Y<sub>2</sub>SeNb<sub>4</sub>Sn<sub>3</sub> [P-4m2] by ML-r2SCAN meta-GGA => estimated band gap 0.00 eV
Cs2AlFeO4 [P42/mnm] by ML-GW (G0W0 from r2SCAN) => estimated band gap 4.76 eV
SiGe(001) contacted by RhPb by ML-r2SCAN meta-GGA => interface energy -0.26 J/m²
SbAl<sub>4</sub> [P2<sub>1</sub>/m], (11-1) face by ML-r2SCAN meta-GGA => surface energy 0.53 J/m²
distrontium germanide (001)/Te<sub>2</sub>SO<sub>7</sub>(010) heterojunction by ML-r2SCAN+rVV10 with HSE06 band edges => valence offset (film less substrate) 2.91 eV
TaOBr<sub>2</sub> homobilayer by ML-r2SCAN+rVV10 (remark: this method failed a lab check) => work of separation 0.234 J/m²
thallium lead aluminum oxide Tl<sub>3</sub>PbAl<sub>7</sub>O<sub>13</sub> [R3c] by ML-r2SCAN meta-GGA => electronic permittivity by r2SCAN 3.44
iridium germanide Ir<sub>3</sub>Ge<sub>4</sub> [Pnma], (100) face by ML-r2SCAN meta-GGA => work function 4.73 eV